- La6As3SeS2 in No. 12: ML-r2SCAN+rVV10 ΔHf -2.16 eV/atom
- Ba7HfPd6O21 in No. 146: ML-DFT-r2SCAN ΔHf -1.96 eV/atom
- CsRbTcF6 in No. 21: ML-DFT-r2SCAN ΔHf -2.85 eV/atom
- SrYb3Te4 in No. 166: ML-DFT-r2SCAN ΔHf -1.86 eV/atom
- Ba3PdZn2 in No. 62: ML-DFT-r2SCAN ΔHf -0.32 eV/atom
- Sc2SnSe in Pmmn: ML-DFT-r2SCAN ΔHf -1.25 eV/atom
- MnFe4Zn in P4/mmm: ML-DFT-r2SCAN ΔHf 0.06 eV/atom
- La3Gd2Fe2Cu6Ru2 in P3m1: ML-DFT-r2SCAN ΔHf -0.12 eV/atom
- MgZr11Si2Ni9C3 in No. 166: ML-DFT-r2SCAN ΔHf -0.60 eV/atom
- MgTh2(CN2)2N2 in No. 166: ML-DFT-r2SCAN ΔHf -1.14 eV/atom
- LaNi3Al2 in No. 63: ML-DFT-r2SCAN ΔHf -0.53 eV/atom
- VCrGa2 in No. 139: ML-DFT-PBEsol ΔHf -0.08 eV/atom
- MgCd8CuTe10 in No. 143: ML-DFT-r2SCAN ΔHf -0.52 eV/atom
- Rb5Sr4Ta5Hf4O27 in No. 123: ML-DFT-r2SCAN ΔHf -3.25 eV/atom
- Dy2Zn2Te2Pb in Pmmn: ML-r2SCAN+rVV10 ΔHf -0.86 eV/atom
- β-sodium aluminum dioxide: ML-DFT-HSE06 ΔHf -2.70 eV/atom